Approximate values from a learned model for real and hypothetical materials:

ML-r2SCAN with HSE06 band edges gives Y on O's site in La2Sc4O9 (space group C2/m) (remark: further charges may be stable) a (0/+) thermodynamic transition level above the valence band edge of 4.03 eV.
ML-HSE gives the point defect La_Ca in Bi2CaO9Ta2 (space group Cmc21, #36) (remark: further charges may be stable) a (0/+) thermodynamic transition level above the valence band edge of 4.12 eV.
ML-HSE gives the point defect Br_O in GeHg2O4 (space group Fddd, #70) (remark: further charges may be stable) a (0/+) thermodynamic transition level above the valence band edge of 2.30 eV.
ML-r2SCAN with HSE06 band edges predicts that the point defect O_i in BaH3O5S (space group Pna21, #33) (remark: further charges may be stable) has a (0/+) thermodynamic transition level above the valence band edge of 1.61 eV.
ML-r2SCAN with HSE06 band edges gives Y on Li's site in Li2O (space group Pnma) (remark: further charges may be stable) a (0/+) thermodynamic transition level above the valence band edge of 5.94 eV.
ML-r2SCAN with HSE06 band edges predicts that Sn on Sb's site in La3SbO3 (space group C2/m) (remark: further charges may be stable) has a (0/+) thermodynamic transition level above the valence band edge of 0.01 eV.
ML-HSE predicts that Sn on In's site in Ag2ScInO4 (space group P-3m1) (remark: further charges may be stable) has a (0/+) thermodynamic transition level above the valence band edge of 2.12 eV.
ML-r2SCAN with HSE06 band edges predicts that the point defect Ba_i in Ba2O8Te3 (space group C2/c, #15) (remark: further charges may be stable) has a (0/+) thermodynamic transition level above the valence band edge of 3.09 eV.